Learned estimates of DFT results for possibly hypothetical materials

Formula	Space group	Functional	Refractive index at 589 nm
Na$_2$O$_6$TeZr	R3, rhombohedral	ML-r2SCAN shifted to the HSE06 gap	1.84